Surrogate-model predictions

## Fm-3m Pt(100) on R-3m Ba3As2O8(01-15)
ML-estimated r²SCAN+rVV10 results
remark: this method failed a lab check: work of separation
interfacial work of separation: 1.1 J m-2

## I4/mmm TiAl3(001)/P63/mcm Nb5N6(10-10) junction
ML-estimated r²SCAN+rVV10 results
interfacial work of separation: 4.1 J m-2